A machine-learned model estimated all of the following values to approximate the stated functional; they are not calculations or measurements. Some random noise has been added.

In ML-predicted r2SCAN, the work of separation after relaxation associated with an interface holding S at 0.29 monolayer coverage between RuAl(110) and W-ended tungsten carbide-type WC(0001) (remark: not checked against measurements) is 1.5 J/m².
The ML-predicted r2SCAN value of the film-substrate work of separation (including relaxation, with the impurity remaining on the surface where it is more stable) for Cu3Au(111) bonded to IrO2(110) (rutile structure) with 5.0 atoms/nm² of Cl in between (remark: not checked against measurements) is 0.61 J/m2.
Checked the ML-predicted r2SCAN+rVV10 relaxed separation work for the RuAl(110)/α-MoB-type MoB(112) junction incorporating Al at a dose of 9.1e14 cm^-2 (remark: this method has passed no lab check, and failed one on pairs that react) and got 3.10 J/m².
Using ML-predicted r2SCAN+rVV10, we find that the interfacial work of separation (both surfaces relaxed, impurity retained by the one that binds it more strongly) for the Rh(001)-on-HfO2(101) (tetragonal zirconia structure) interface carrying S at 8.9 atoms per nm² (remark: this method failed a lab check: a work of adhesion's change between two substrates) is 0.7 J/m².
We report the ML-predicted r2SCAN+rVV10 separation energy per unit area (after relaxation, impurity kept on the side that minimizes the energy) for Be(0001) bonded to rock salt-type KBr(110) with 2.8 atoms of Cr per square nanometre in between (remark: this method failed a lab check: a work of adhesion's change between two substrates) as about 0.6 J/m².
For a layer of Mo(110) on a substrate of ζ-Fe2N-type Mo2C(101) with H at an areal density of 5.9 nm^-2 sandwiched between them (remark: not checked against measurements), the ML-predicted r2SCAN relaxed interfacial work of separation is 3.4 J/m².
In ML-predicted r2SCAN+rVV10, the relaxed work of adhesion associated with Ru(0001) in contact with zircon-type YVO4(110) across an interface containing C at an areal density of 7.4 nm^-2 (remark: this method failed a lab check: a work of adhesion's change between two substrates) is 0.87 J/m².
The film-substrate work of separation (including relaxation, with the impurity remaining on the surface where it is more stable) obtained with ML-predicted r2SCAN for a film of Os(0001) on rhenium diboride-type ReB2(11-20) with B at a coverage of 3/4 ML at the interface (remark: not checked against measurements) is about 4.2 J/m2.
For reference, the ML-predicted r2SCAN+rVV10 work of adhesion (energy per area to part the interface into relaxed surfaces, leaving the impurity where the energy is lower) for Pt3Sn(111) on wolframite-type InTaO4(010) with B at an areal density of 2.7 nm^-2 where the two meet (remark: this method failed a lab check: a work of adhesion's change between two substrates) is about 1.8 J/m².
With ML-predicted r2SCAN, the relaxed separation work for Bi(0001)/MgB-ended MgB2(10-14) (aluminium diboride structure) with 7.8 B atoms per square nanometre between film and substrate (remark: not checked against measurements) is 0.2 J/m2.
For Na(110) on TiO2-ended SrTiO3(001) (cubic perovskite structure) with 5.8 H atoms per square nanometre trapped beneath the film (remark: this method failed a lab check: a work of adhesion's change between two substrates), the impurity-modified work of separation expected from ML-predicted r2SCAN+rVV10 is about 1.27 J/m².
Question: For an overlayer of V(110) on Y2O3(110) (bixbyite structure) with H at 11.4 atoms per nm² at the buried interface (remark: not checked against measurements), what is the relaxed interfacial work of separation in ML-predicted r2SCAN? Answer: 0.9 J/m².
